ML estimates for known or invented materials

calcium gallium titanium oxide (CaGa2TiO6) [C2/c] / ML-DFT (r2SCAN) / effective mass of holes 3.4 m_0
lanthanum nickel arsenide (La3Ni4As4) [Immm], (123) surface plane / ML-RPBE / ΔE_ads(CO) at the RPBE level -1.50 eV
strontium cerium zinc sulfide (Sr2CeZnS5) [Cmc2_1], (110) surface plane / ML-DFT (r2SCAN) / ionization energy 5.42 eV
Ta3Ru in contact with amorphous ZrO2, interfacial oxygen 4.5 nm⁻² / ML-DFT (r2SCAN) (remark: a learned potential made the glass; this method failed a lab check) / effective metal work function 3.99 eV
amorphous La71Si21Y8 oxynitride with 20% N / ML-hybrid DFT (HSE06) (remark: a learned potential made the glass) / predicted energy gap including band tails 3.84 eV
AlAs (aluminum arsenide) [P6_3mc], germanium-on-aluminum substitution / ML-r2SCAN with HSE06 band edges (remark: further charges may be stable) / transition level ε(+1/0) measured from the VBM 1.79 eV
glassy Si25.2Al9.4Ca3O51.7N10.6 / ML-r2SCAN+rVV10 (remark: a learned potential made the glass) / E_form -2.69 eV per atom
glassy silver-germanium (48 at.% Ag and 52 at.% Ge) / ML-r2SCAN+rVV10 (remark: a learned potential made the glass) / modulus of elasticity in tension 56 GPa
β-Al1.25In0.25Ga0.5O3/β-AlIn0.25Ga0.75O3 on β-In0.25Ga1.75O3(001) / an ML model of a dielectric-dependent hybrid with spin–orbit coupling (remark: this method failed a lab check) / valence band step from β-AlIn0.25Ga0.75O3 to β-Al1.25In0.25Ga0.5O3 -0.07 eV
magnesium hafnium zinc silicide (MgHf2ZnSi8) [Pmmm] / ML-DFT (r2SCAN) / bulk modulus B 108 GPa
Ni(001) in contact with ZnO(10−10) / ML-r2SCAN+rVV10 with HSE06 band edges / Schottky barrier height for electrons 0.25 eV
intermetallic ScCoPdGa [F-43m] / ML-r2SCAN, quasi-harmonic to first order / r2SCAN-calculated average linear thermal expansivity at T = 300 K 12.9 ppm/°C
intermetallic BaAu2Al [Pnma], neutral aluminum vacancy, Al-rich / ML-DFT (r2SCAN) / formation energy E_f 1.25 eV
rubidium indium iron oxide (Rb14InFe3O16) [R-3], temperature: 300 / ML-DFT (r2SCAN) / average LTC at 300 K excluding isotope scattering, from r2SCAN Boltzmann transport calculations 0.69 W m⁻¹ K⁻¹
P6_3/mmc AuSn(10-10)/P-3m1 Ge2Sb2Te5(0001), lattice match 2 / ML-r2SCAN+rVV10 with HSE06 band edges (remark: this method failed a lab check) / Schottky barrier height for electrons -0.02 eV
Gd2Mg2Cu2TcAs5 [P-1], ruthenium-on-magnesium substitution / an ML model of the study of a defect (r2SCAN, against HSE06's band edges) (remark: further charges may be stable) / defect formation energy (DFE) with EF at the center of the band gap, under defect-favoring growth conditions 1.83 eV